# Properties predicted by machine learning for known or invented materials

Calculations on ZnHg<sub>7</sub>Te<sub>4</sub>Se<sub>4</sub> (space group Pmn2<sub>1</sub>) with ML-r2SCAN+rVV10 yield a F<sub>vib</sub> including zero-point energy at 600 K of -272 meV per atom.